Estimates, from a fitted model

For each compound: ML-estimated band gap [electron-volts]; ML-estimated characteristic Debye temperature [K]; ML-estimated polycrystalline bulk modulus [GPa]
AgSn$_{2}$BiSe$_{6}$: 0.90 170 38.7
trigonal P$_{2}$Rh$_{3}$S$_{8}$ [P$\bar{3}$m1]: 1.92 257 34.4
Cr$_{0.1}$Yb$_{1.9}$Se$_{3}$: 1.22 204 67
Lu2PbS4: 2.01 231 66
Eu$_{0.85}$Fe$_{0.15}$PO$_{4}$: 2.82 429 108
MgS$_{0.9}$Se$_{0.1}$: 4.96 509 74
TlSiSbSe3: 1.54 152 21.9
Zn$_{0.91}$Ca$_{0.09}$O: 3.30 403 131
SrZrWO$_{6}$: 3.64 400 113
Sr$_{2}$Bi$_{2}$S$_{3}$O$_{2}$: 1.75 217 47.0
InAs$_{0.23}$Sb$_{0.77}$: 0.13 213 49.6
KGaS$_{2}$: 3.65 249 31.5
cubic Cd$_{0.88}$Y$_{0.12}$O [Fm$\bar{3}$m]: 2.76 344 138
SMoH4C2O2: 3.12 241 13.9
Sb0.04Ge0.96Te7Bi4: 0.20 155 36.6
Hf$_{0.2}$Sn$_{0.8}$Se$_{2}$: 1.04 190 35.2
Tl$_{2}$FeAlSe$_{4}$: 1.26 157 28.6
Zr$_{2}$N$_{2}$O: 2.89 548 209
Br$_{0.09}$Cu$_{2}$O$_{0.91}$: 2.37 181 105
NdZnAsO$_{0.95}$S$_{0.05}$: 1.85 316 84
La$_{0.5}$Al$_{0.5}$Sb: 0.44 247 62
Co$_{0.4}$Ce$_{3.6}$N$_{2}$Te$_{2}$S: 1.17 236 65
YCr$_{0.42}$Fe$_{0.58}$O$_{3}$: 1.84 535 182
Cu$_{0.7}$Au$_{0.3}$Br: 2.55 138 35.1